# Output of a DFT surrogate for materials that may not exist

formula, symmetry, theory, room-temperature resistivity [μΩ-cm]
YRhIn, P-62m, ML-r²SCAN, 62
Sc5PO4, I4/m, ML-r²SCAN, 35.1
SrPdAl2, Cmcm, ML-r²SCAN, 19.0
MgRh2Ga3, Cmmm, ML-r²SCAN, 15.8
Ga2Ni3Sb9Pt4, P1, ML-r²SCAN, 31.6
Y33Pt7Rh15Au9, Pm, ML-r²SCAN, 56
Sc6As5S, C2/m, ML-r²SCAN, 16.7
Pt2Au, P63/mmc, ML-PBEsol with spin–orbit coupling, 15.0
BaZn2Al2, I4/mmm, ML-r²SCAN, 16.7
YMgAg6, C2/m, ML-PBEsol, 10.5
platinum dibismuthide (PtBi2), Pa-3, ML-r²SCAN, 28.7
AlGa4Ni3Pd9Au3, Pmmn, ML-PBEsol with spin–orbit coupling, 15.6
BeFeCu4B2W, Pnma, ML-r²SCAN, 33.9
ScMnFeSi2, I-4m2, ML-r²SCAN, 25.7
Ti3AlAs4, Pm-3m, ML-r²SCAN, 38.3
HfNbC2, R-3m, ML-PBEsol, 17.3